Estimates for ideal, clean interfaces

compound	theory	W_sep [J/m2]
P-6m2 WN(10-10) on I41/amd YSi2(101)	ML-r2SCAN+rVV10	1.6